Estimated by a model fitted to DFT

| Formula | Functional | Remark | Work of separation [J/m²] |
|---|---|---|---|
| R3m NiS(11-20) on Fd-3m Fe3O4(100) | surrogate r2SCAN+rVV10 | - | 1.46 |
| hexagonal Hf5Si3(10-10) deposited on hexagonal Nb2GaC(0001) | surrogate r2SCAN+rVV10 | - | 4.73 |
| Cmcm YBO3(100) on I41/amd HfSiO4(101) | surrogate r2SCAN+rVV10 | - | 2.36 |
| orthorhombic YSi(111) deposited on tetragonal Nb3Si2(110) | surrogate r2SCAN+rVV10 | - | 3.16 |
| P63/mcm Hf5Al3N(10-10) on P63/mmc Mg(0001) | surrogate r2SCAN+rVV10 | - | 1.91 |
| Ag(001) on top of MoO2(010) (tugarinovite type) | surrogate r2SCAN+rVV10 | this method has passed no lab check, and failed one on pairs that react | 0.84 |
| hcp Os(0001) deposited on A15 Nb3Te(111) | surrogate r2SCAN+rVV10 | - | 4.69 |
| Cmcm SrSn(111) on Fd-3m LaRh2(110) | surrogate r2SCAN+rVV10 | - | 2.09 |
| tetragonal TiGa3(112) deposited on tetragonal CdGeAs2(100) | surrogate r2SCAN+rVV10 | this method failed a lab check: work of separation | 1.29 |
| cubic TiIr3(100) deposited on β-CdUO4(010) | surrogate r2SCAN+rVV10 | this method failed a lab check: work of separation | 2.33 |
| rock-salt KF(100) deposited on rhombohedral BaSnF6(10-10) | surrogate r2SCAN+rVV10 | - | 0.36 |
| orthorhombic Pd3Te2(021) deposited on orthorhombic CaTi2O4(001) | surrogate r2SCAN+rVV10 | - | 1.64 |